Calculated results with some random noise added

| Compound | Symmetry | Case | Theory | Remark | Result |
|---|---|---|---|---|---|
| silicon | - | nearest-neighbor pair of a Si atom at an interstitial site and In in place of one Si atom | approximate HSE06 | at or just beyond a band edge in HSE06 | 0/-1 thermodynamic level below the CBM 0.3 eV |
| HfZrO4 | Pc | first-neighbour pair formed by Ti at a site normally held by Hf and the Y_Zr substitutional defect, an ordered alloy | approximate HSE06 | - | 0/-1 level below the conduction band minimum 5.15 eV |
| 4H-SiC | - | Si on C's site next to a vacancy of C | approximate HSE06 | Si_C–v_C can rearrange into a lower defect | depth of the 0/-1 level below the CBM 0.43 eV |
| wurtzite GaN | P63mc | interstitial Ga | approximate HSE06 | - | +2/+1 thermodynamic level below the CBM 1.37 eV |